{"compound": "zinc magnesium telluride (ZnMgTe2)", "space_group": "Pmn2_1", "system": "(1 1 0)-oriented surface", "method": "ML-r²SCAN+rVV10", "estimated energy gap at the surface [eV]": 2.3}
{"compound": "Nd2ZnS4", "space_group": "Pnma", "system": "(100) surface", "method": "ML-r2SCAN", "remark": "4f levels left out", "estimated energy gap at the surface [eV]": 2.4}